Machine-learning estimates, not calculations

- baddeleyite (ZrO2), calcium in place of one zirconium atom paired with the zirconium vacancy: ML-predicted HSE06 neutral-state association energy 1.23 eV
- β-Si3N4, Te_N-V_N pair: surrogate HSE06 (remark: shallow levels aren't counted) +2/+1 thermodynamic level (from VBM) 1.99 eV
- sinoite (Si2N2O), 1NN complex of Al substituting for Si with P occupying one N site: estimated HSE06 energy gain upon Al_Si(0) + P_N(+1) → Al_Si–P_N(+1) 1.6 eV
- SiC (P63mc), interstitially diffusing In [0], 4H: ML-predicted r2SCAN long-range migration barrier 1.89 eV